Estimated by a model fitted to DFT

1. fluorite-type CaF<sub>2</sub>, interstitial gold (Au<sub>i</sub>) diffusion, q = +1: surrogate r2SCAN meta-GGA migration barrier 1.27 eV
2. rutile TiO<sub>2</sub>, interstitial platinum (Pt<sub>i</sub>) diffusion, q = +4: ML-estimated r2SCAN meta-GGA migration barrier 1.74 eV
3. tetragonal ZrO<sub>2</sub>, vacancy-mediated arsenic diffusion on the oxygen sublattice, q = -1: ML-predicted HSE06 hybrid DFT migration barrier 3.19 eV
4. Cu2O (Pn-3m), W migration by the interstitial mechanism, cuprite, charge 0: estimated r2SCAN meta-GGA migration barrier 0.99 eV